Compound, Functional, Remark, Electron barrier from the first layer into the second [eV]
"interface of Ga0.8125In0.1875As with Zn0.5Hg0.5S, (110) orientation, at the in-plane lattice constant of In0.875Al0.125P", ML-HSE06 with spin–orbit coupling, this method failed a lab check, -0.33